{"formula": "amorphous Si-Al-La-O-N (cation ratio Si:Al:La = 52:44:4, N/(N+O) = 0.37)", "xc": "ML-r2SCAN", "remark": "a learned potential made the glass", "estimated E_gap (incl. tail states) [eV]": 3.3}
{"formula": "Cu4Sn4AsPd4", "sg": "P-3m1, #164", "xc": "ML-r2SCAN", "bulk elastic modulus [GPa]": 115}
{"formula": "Tl2TeO6", "sg": "P321, #150", "case": "Tl_Te center", "xc": "ML-r2SCAN with HSE06 band edges", "remark": "further charges may be stable", "acceptor level (0/-1) above E_v [eV]": 0.7}
{"formula": "amorphous SiO2/HfO2 with an oxide layer of 75% Li and 25% Ce", "xc": "ML-r2SCAN", "remark": "a learned potential made the glass; this method failed a lab check; the HfO2 is largely crystalline", "ΔVt [V]": -0.84}
{"formula": "OsO2 on top of InAlAs2(110)", "xc": "ML-r2SCAN with HSE06 band edges", "remark": "this method failed a lab check", "n-type barrier height [eV]": 0.7}
{"formula": "Pb(001) on TiSi-ended Ti5Si3(0001) (Mn5Si3 structure)", "xc": "ML-r2SCAN+rVV10", "remark": "this method failed a lab check", "W_sep [J m⁻²]": 1.5}
{"formula": "amorphous silicon niobium oxide (Nb/(Si+Nb) = 0.08)", "xc": "ML-r2SCAN", "remark": "a learned potential made the glass", "formation energy [eV atom⁻¹]": -2.9}
{"formula": "BaLaMgSbO6", "sg": "F-43m", "xc": "ML-r2SCAN", "effective mass of a hole (m*_h) [m_e]": 1.9}
{"formula": "RbSmP4O12", "sg": "C2/c", "xc": "ML-HSE06, on the structure from r2SCANh", "electronic contribution to the relative permittivity at the HSE06 level": 2.5}
{"formula": "Li3SbS3", "sg": "Pnma, #62", "case": "Sb_i center, defect formation energy minimized over growth conditions", "xc": "ML-r2SCAN with HSE06 band edges", "remark": "further charges may be stable", "defect formation energy E^f for a mid-gap Fermi level [eV]": 2.3}
{"formula": "amorphous SiYOx (Si:Y = 58:42)", "xc": "ML-r2SCAN", "remark": "a learned potential made the glass", "ε(0)": 9}
{"formula": "CaTc electrode on amorphous Al2O3", "xc": "ML-r2SCAN", "remark": "a learned potential made the glass", "rigid work of separation [J m⁻²]": 2.4}
{"formula": "interface of AlPSb (Sb content 56.25%) with In0.6875Al0.3125As0.75Sb0.25 on Al0.5625Ga0.4375Sb(001)", "xc": "ML-HSE06 + spin-orbit coupling", "remark": "this method failed a lab check", "valence band discontinuity ΔE_v (positive if higher in AlP0.4375Sb0.5625) [eV]": -0.1}
{"formula": "Ga4Cd2Mn3", "sg": "R3m, #160", "xc": "ML-r2SCAN", "formation enthalpy [eV atom⁻¹]": 0.0}
{"formula": "Dy3Mn2Ni12As11", "sg": "P4/mmm", "xc": "ML-r2SCAN", "plasma frequency ω_p [eV]": 2.7}
{"formula": "CaTeO3", "sg": "P21/c", "case": "(100) surface", "xc": "ML-r2SCAN", "ionization potential [eV]": 5.8}